Surrogate-model predictions for real and hypothetical materials (not first-principles results).

Within ML-RPBE, the (1 0 0) facet of yttrium scandate in Pnma, no. 62 is found to have a RPBE adsorption energy of N of 1.87 eV.